Estimated by a model fitted to DFT

Calculations on a defect pair of substitutional Ca on the Ga site and a N self-interstitial in wurtzite GaN in P63mc, no. 186 with estimated HSE06 yield a binding energy for (Ca_Ga–N_i)× from Ca_Ga′ + N_i• (> 0 is attractive) of 0.91 eV. Calculations on F on O's site next to Hf on Zr's site in HfZrO4 in Pc (an ordered alloy) with ML-predicted HSE06 (remark: shallow levels aren't counted) yield a (+1/0) defect level above the top of the valence band of 5.05 eV. Calculations on a defect pair of substitutional Be on the W site and substitutional P on the Se site in 2H-Se2W with ML-predicted HSE06 yield a binding energy for Fermi level in the middle of the gap (> 0 is attractive) of -0.02 eV. With surrogate HSE06, we obtain for a defect pair of substitutional C on the Mg site and substitutional K on the Mg site in rock-salt MgO a binding energy for (C_Mg–K_Mg)••• from C_Mg•• + K_Mg• (> 0 is attractive) of 0.95 eV. With ML-estimated HSE06, we obtain for a defect pair of substitutional Na on the Hf site and substitutional Te on the O site in monoclinic HfO2 in P21/c, no. 14 (remark: shallow levels aren't counted) a (+5/+3) defect level above the top of the valence band of 1.05 eV. With ML-estimated HSE06, we obtain for a defect pair of a vacant Y site and Na in an interstitial position in cubic O3Y2 (remark: shallow levels aren't counted) a (+1/-2) defect level below the bottom of the conduction band of 4.22 eV. With ML-HSE06, we obtain for a defect pair of substitutional Cu on the Zr site and substitutional Mn on the Zr site in m-O2Zr a binding energy for (Cu_Zr–Mn_Zr)′ from Cu_Zr′ + Mn_Zr× (> 0 is attractive) of 0.56 eV. With surrogate HSE06, we obtain for a defect pair of substitutional Y on the In site and H in an interstitial position in zinc-blende InP in F-43m, no. 216 (remark: shallow levels aren't counted) a (+1/-1) defect level above the top of the valence band of 1.31 eV.